trigonal Zr2SnTe4S2 (P3m1)
functional: ML-r2SCAN+D4
predicted energy gap: 0.0 eV

cubic Sn (Fd-3m), dilute Ge impurity
functional: ML-DFT (r2SCAN)
dissolution energy from the elemental solute: 0.3 eV